ML estimates for materials that may not exist

Na2Ag(SCN)3 (space group #14)
functional: ML-r2SCAN shifted to the HSE06 gap
Abbe's number: 22.6

Ag3RuCl6 (space group #33)
functional: ML-r2SCAN+rVV10 shifted to the HSE06 gap
Abbe's number: 8.7

Rb3Ba2Sr4Sc3Cd3S15 (space group Cmcm)
functional: ML-r2SCAN+rVV10 shifted to the HSE06 gap
Abbe's number: 15.0

I4SF6 (space group #137)
functional: ML-r2SCAN+U shifted to the HSE06 gap
Abbe's number: 5.19

KTlGa2F8 (space group I-4)
functional: ML-r2SCAN shifted to the HSE06 gap
Abbe's number: 49.2

KC3O3N7 (space group #29)
functional: ML-r2SCAN shifted to the HSE06 gap
Abbe's number: 14.0

KNaHfI6 (space group #7)
functional: ML-r2SCAN+rVV10 shifted to the HSE06 gap
Abbe's number: 10.3

K2Fe(CO3)(NO4) (space group P21/m)
functional: ML-r2SCAN+U shifted to the HSE06 gap
Abbe's number: 24.8